Estimated by a model fitted to DFT

TbHg(111) [Pm-3m] on a Tc(0001) [P6₃/mmc] substrate was studied in ML-r²SCAN+rVV10, where its W_sep equals 3.3 J m⁻². CsICl₂(01-12) [R-3m] on an YCuO₂(11-20) [P6₃/mmc] substrate was studied in ML-r²SCAN+rVV10, where its W_sep equals 0.6 J m⁻². TiW(110) [Fd-3m] [bcc (110)] on a PtCoO₂(0001) [R-3m] substrate was studied in ML-r²SCAN+rVV10, where its W_sep equals 7.3 J m⁻². Within ML-r²SCAN+rVV10, HgPo(110) [Fm-3m] on a LaCuOSe(100) [P4/nmm] substrate (remark: this method failed a lab check: work of separation) is found to have a W_sep of 0.9 J m⁻². Bi₂Ir₂O₇(111) [Fd-3m] on a K₂SnCl₆(111) [Fm-3m] substrate was studied in ML-r²SCAN+rVV10 (remark: this method failed a lab check: work of separation), where its W_sep equals 0.7 J m⁻². TiSi₂(010) [Cmcm] on a MnAl(001) [P4/mmm] substrate was studied in ML-r²SCAN+rVV10, where its W_sep equals 3.7 J m⁻². BeS(111)B [F-43m] on an Al₅C₃N(0001) [P6₃/mmc] substrate was studied in ML-r²SCAN+rVV10, where its W_sep equals 1.6 J m⁻². YSi₂(001) [I4₁/amd] on a LaPb₃(100) [Pm-3m] substrate was studied in ML-r²SCAN+rVV10, where its W_sep equals 1.6 J m⁻². Within ML-r²SCAN+rVV10, Pm-3m YbPd(111) on P-3m1 HfS2(0001) (remark: this method failed a lab check: work of separation) is found to have a W_sep of 1.3 J m⁻². ZrTe(10-11) [P-6m2] on a NiTe₂(0001) [P-3m1] substrate was studied in ML-r²SCAN+rVV10, where its W_sep equals 1.7 J m⁻². a K(110)/NbN(001) stack was studied in ML-r²SCAN+rVV10 (remark: this method has passed no lab check, and failed one on pairs that react), where its W_sep equals 0.7 J m⁻². I41md NbAs(101) on Pm-3m CsAu(110) was studied in ML-r²SCAN+rVV10 (remark: this method failed a lab check: work of separation), where its W_sep equals 1.1 J m⁻². Within ML-r²SCAN+rVV10, SrTl(111) [Pm-3m] on a Ni₃Se₂(10-11) [R32] substrate is found to have a W_sep of 1.3 J m⁻². P-6m2 NbN(10-10) on Pm-3m NiAl(110) was studied in ML-r²SCAN+rVV10, where its W_sep equals 2.3 J m⁻². YH₂(111) [Fm-3m] on a V₂B₃(010) [Cmcm] substrate was studied in ML-r²SCAN+rVV10, where its W_sep equals 2.7 J m⁻². Ti₃B₄(001) [Immm] on a ScAuSn(110) [F-43m] substrate was studied in ML-r²SCAN+rVV10 (remark: this method failed a lab check: work of separation), where its W_sep equals 2.6 J m⁻². Within ML-r²SCAN+rVV10, a CuZn(110)/N-terminated tungsten carbide-structured TaN(10−12) stack (remark: this method has passed no lab check, and failed one on pairs that react) is found to have a W_sep of 1.8 J m⁻². Within ML-r²SCAN+rVV10, Pt₂Ge(10-10) [P-62m] on a NbAs(001) [I4₁md] substrate is found to have a W_sep of 4.3 J m⁻². V(110) [Im-3m] on a ThCl₄(101) [I4₁/amd] substrate was studied in ML-r²SCAN+rVV10 (remark: this method failed a lab check: work of separation), where its W_sep equals 1.1 J m⁻². Within ML-r²SCAN+rVV10, PtF₄(100) [Fdd2] on a Zn₂PN₃(100) [Cmc2₁] substrate is found to have a W_sep of 1.4 J m⁻². Within ML-r²SCAN+rVV10, VP(10-10) [P6₃/mmc] on a NbC(100) [Fm-3m] substrate is found to have a W_sep of 2.3 J m⁻². a CuZn(110)/Y-terminated YB₂(11−21) stack was studied in ML-r²SCAN+rVV10 (remark: this method has passed no lab check, and failed one on pairs that react), where its W_sep equals 2.1 J m⁻². GaP(110) [F-43m] on a Si₂N₂O(110) [Cmc2₁] substrate was studied in ML-r²SCAN+rVV10, where its W_sep equals 1 J m⁻². I4/m Ti5Se4(110) on I41/amd MoB(001) was studied in ML-r²SCAN+rVV10, where its W_sep equals 1.7 J m⁻². NbP(101) [I4₁md] on a BaZnF₄(010) [Cmc2₁] substrate was studied in ML-r²SCAN+rVV10 (remark: this method failed a lab check: work of separation), where its W_sep equals 0.7 J m⁻². Within ML-r²SCAN+rVV10, V(110) on Ti-ended Ti5Si3(0001) (Mn5Si3 structure) (remark: this method has passed no lab check, and failed one on pairs that react) is found to have a W_sep of 3.9 J m⁻². Within ML-r²SCAN+rVV10, PdCoO₂(01-15) [R-3m] on a PdTe(10-10) [P6₃/mmc] substrate is found to have a W_sep of 1.7 J m⁻². Within ML-r²SCAN+rVV10, Y₂C(0001) [R-3m] on a Ta₂GaC(0001) [P6₃/mmc] substrate is found to have a W_sep of 3.2 J m⁻². Within ML-r²SCAN+rVV10, a Cu₃Au(111)/C-terminated W₂C(110) stack (remark: this method has passed no lab check, and failed one on pairs that react) is found to have a W_sep of 2.7 J m⁻². Within ML-r²SCAN+rVV10, CdTe(100) [F-43m] on a ZrSe₂(0001) [P-3m1] substrate is found to have a W_sep of 0.3 J m⁻². Fm-3m HgPo(110) on Pnma SrTa2O6(001) was studied in ML-r²SCAN+rVV10 (remark: this method failed a lab check: work of separation), where its W_sep equals 0.5 J m⁻². Within ML-r²SCAN+rVV10, a CuAu(101)/NbO(110) stack (remark: this method has passed no lab check, and failed one on pairs that react) is found to have a W_sep of 2.5 J m⁻².